## RaTcO3 (space group R-3m), at 300 K
ML-r2SCAN meta-GGA results
lattice thermal diffusivity (D_lat): 2.20 mm²/s

## Ca7Ti(BO3)6 (space group R-3), at 300 K
ML-r2SCAN meta-GGA results
lattice thermal diffusivity (D_lat): 0.66 mm²/s

## Ca6ZrO8 (space group Fm-3m), at 300 K
ML-r2SCAN meta-GGA results
lattice thermal diffusivity (D_lat): 3.51 mm²/s

## Pm2Ti2O7 (space group Fd-3m), at 300 K
ML-r2SCAN meta-GGA results
lattice thermal diffusivity (D_lat): 0.66 mm²/s

## NdTeF (space group P4/nmm), at 300 K
ML-r2SCAN meta-GGA results
lattice thermal diffusivity (D_lat): 2.05 mm²/s

## Zn3LaAs3 (space group P1), at 300 kelvin
ML-r²SCAN+rVV10 results
lattice thermal diffusivity (D_lat): 0.90 mm²/s

## Pr2Hf2O7 (space group Fd-3m), at 300 K
ML-r2SCAN meta-GGA results
lattice thermal diffusivity (D_lat): 0.92 mm²/s

## La2OSeCl2 (space group P6_3/m), at 300 kelvin
ML-r2SCAN meta-GGA results
lattice thermal diffusivity (D_lat): 1.37 mm²/s

## HfCa2S4 (space group Cmmm), at 300 kelvin
ML-r2SCAN meta-GGA results
lattice thermal diffusivity (D_lat): 3.80 mm²/s

## VOF3 (space group Aem2), at 300 kelvin
ML-r²SCAN+rVV10 results
lattice thermal diffusivity (D_lat): 0.74 mm²/s

## MgMn7Co8O16 (space group P3121), at 300 K
ML-r²SCAN+U results
lattice thermal diffusivity (D_lat): 3.29 mm²/s

## Zn7Cu14Sn10Ge7Se26 (space group R3), at 300 K
ML-r²SCAN+rVV10 results
lattice thermal diffusivity (D_lat): 0.70 mm²/s

## YO2H (space group Pmn2_1), at 300 kelvin
ML-r2SCAN meta-GGA results
lattice thermal diffusivity (D_lat): 3.83 mm²/s

## ordered ZnAg2B2Se1.25S3.75 (space group P1), at 300 kelvin
ML-r2SCAN meta-GGA results
lattice thermal diffusivity (D_lat): 0.40 mm²/s

## Ru2Dy2O7 (space group Fd-3m), at 300 kelvin
ML-r2SCAN meta-GGA results
lattice thermal diffusivity (D_lat): 1.78 mm²/s

## BaZnSe2O8 (space group R-3), at 300 kelvin
ML-r2SCAN meta-GGA results
lattice thermal diffusivity (D_lat): 0.82 mm²/s